Q: What does ML-r²SCAN+rVV10 give for Y6ScSe5 in C2/m, No. 12?
A: The sound velocity vT (shear mode) is 2.6 km s⁻¹.

Q: What does ML-r²SCAN+rVV10 give for tetragonal InGaAs2(100) [zincblende (110)] covered by orthorhombic BaAg2(011)?
A: The shortest interfacial contact distance is 2.7 Å.

Q: What does ML-r2SCAN give for Zr2AuIn2 in C2/m?
A: The bare Drude plasma energy is 3.0 eV.

Q: What does ML-r²SCAN+rVV10 give for X1-La2SiO5(010) covered by cubic NaCl(100)?
A: The potential step due to the interface dipole is -0.1 eV.

Task: estimate the ML-GW (G0W0 from r²SCAN) result for Na2CdSiSe2S2 in C2, No. 5.
Answer: estimated fundamental gap including spin–orbit effects 3.8 eV

Q: What does ML-r²SCAN+rVV10 give for Sr3Y2In2HgS10 in P4_2/mcm, No. 132?
A: The Pugh's ratio B/G is 2.2.

Q: What does ML-r²SCAN+rVV10 give for NbSCl3 in Aem2, No. 39?
A: The vibrational Helmholtz free energy at 50 K is 39 meV atom⁻¹.

Q: What does ML-r²SCAN+U+rVV10 give for AmLiBr6 in C2/m, No. 12?
A: The estimated min. direct gap is 0.5 eV.